Estimates, from a fitted model

compound | ML-estimated unit-cell parameter c [Å]
rhombohedral scandium gallium oxide ScGaO3 (space group R-3c, No. 167): 14.44
hexagonal Ca2Ge3C2 (space group P6_3/mmc, No. 194): 14.12
As2CuCe (space group P4/nmm): 9.83
hexagonal gadolinium dysprosium mercury oxide GdDy3HgO7 (space group P6_3, No. 173): 8.24
hexagonal Sr3MnH12Se2O17 (space group P-62c, No. 190): 10.93
tetragonal TmFePO (space group P4/nmm, No. 129): 8.38
rhombohedral FeCuAsO3 (space group R-3, No. 148): 10.56
tetragonal Ba2CuO2Br2 (space group I4/mmm, No. 139): 18.14